Surrogate-model predictions

low quartz (SiO2), substitutional Be on the Si site in the first coordination shell of S substituting for O
functional: ML-estimated HSE06
binding energy (positive if they attract) (between neutral defects): 4.26 eV

sphalerite ZnTe, F-on-Te substitution in the first coordination shell of interstitial O
functional: ML-predicted HSE06
reaction energy gain for F_Te(+1) + O_i(0) → F_Te–O_i(+1): 0.67 eV

monoclinic HfO2 (space group P21/c), Li interstitial paired with a N interstitial
functional: estimated HSE06
Fermi-level-dependent binding energy at mid-gap: 0.64 eV

monoclinic ZrO2, one S atom in place of a host O atom directly beside interstitial Be
functional: ML-estimated HSE06
binding energy of the complex formed via S_O(0) + Be_i(0) → S_O–Be_i(0): 0.37 eV

B1 MgO, pair made of substitutional La on the Mg site and a vanadium interstitial
functional: estimated HSE06 hybrid DFT
pairing energy (positive means attraction) for (La_Mg-vanadium_i)^{4+} from La_Mg^{+} + vanadium_i^{3+}: -1.27 eV

zinc-blende SiGe (space group F-43m), vacancy of Si next to interstitial Cu, an ordered alloy
functional: surrogate HSE06
remark: shallow levels aren't counted
ε(-1/-2) referenced to the valence band edge: 0.8 eV

2H-WSe2, P occupying one W site as a nearest neighbour of C on the Se sublattice
functional: estimated HSE06
binding energy (positive if they attract) (between neutral defects): 0.44 eV

zinc-blende InP (space group F-43m), one Se atom in place of a host P atom and Y substituting for In on neighbouring sites
functional: ML-predicted HSE06
energy released by the reaction Se_P(+1) + Y_In(0) → Se_P–Y_In(+1): 0.08 eV

bulk 2H-WS2, Cu on W's site next to Fe on W's site
functional: estimated HSE06
remark: shallow levels aren't counted
ε(-2/-3) above the valence band maximum: 1.41 eV

α-Al2O3, Co_i defect adjacent to the Co_i defect
functional: surrogate HSE06
remark: shallow levels aren't counted
+1/0 level, VBM-referenced: 6.3 eV

orthorhombic Si2N2O, substitutional I on the O site next to a single O vacancy
functional: surrogate HSE06
binding energy with pair and constituents neutral: 1.08 eV

GeO2, mobile interstitial N in the +3 charge state, rutile
functional: ML-estimated r2SCAN
long-range migration barrier: 1.19 eV

4H-SiC (space group P63mc), complex of Be on the Si sublattice and one K atom in an interstitial position at nearest-neighbour separation
functional: estimated HSE06
pair binding energy (Be_Si(-2) + K_i(+1) → Be_Si–K_i(-1)): 1.7 eV

rutile SnO2, interstitial O atom directly beside the Ni_i defect
functional: ML-predicted HSE06
remark: shallow levels aren't counted
0/-1 transition level relative to the CBM (downward): 0.17 eV

β-Ga2O3, nearest-neighbour configuration of a single Fe atom replacing Ga and Sr occupying one Ga site
functional: estimated HSE06
remark: shallow levels aren't counted
transition level for +1/0 relative to the VBM: 0.68 eV

zinc-blende CdTe (space group F-43m), complex of Fe replacing a Cd atom and substitutional P on the Te sublattice
functional: ML-estimated HSE06
charge-neutral pair binding energy: 0.55 eV

Si-I, Pd on Si's site next to interstitial Na
functional: ML-predicted HSE06
binding energy (positive if they attract) (between neutral defects): 0.86 eV

TiO2 (space group I41/amd), interstitial ruthenium diffusion, anatase, charge +1
functional: ML-predicted r2SCAN
diffusion barrier: 1.49 eV

bixbyite In2O3, Li_In substitution paired with a sulfur atom occupying an oxygen site
functional: ML-HSE06
remark: shallow levels aren't counted
ε(+2/0) measured down from the conduction band edge: 0.77 eV

beta-Si3N4, Ba_Si-V_N complex
functional: ML-HSE06
remark: shallow levels aren't counted
ε(+2/+1) referenced to the valence band edge: 0.7 eV

GaSb, Ga-site Mn with an adjacent Ga vacancy with charge 0, zinc-blende
functional: ML-predicted r2SCAN
long-range migration barrier: 1.36 eV

wurtzite AlN, rhenium on the aluminum site next to zirconium at an aluminum site
functional: ML-predicted HSE06
binding energy (positive if they attract) (between neutral defects): 1.22 eV

c-BN, F in place of one N atom next to a F atom at an interstitial site
functional: ML-predicted HSE06
binding energy (positive if they attract) (F_N(0) + F_i(-1) → F_N–F_i(-1)): 1.8 eV

C-type Sc2O3, vacancy on the scandium site beside yttrium on the scandium site
functional: surrogate HSE06
binding energy (positive if they attract) (between neutral defects): 0.32 eV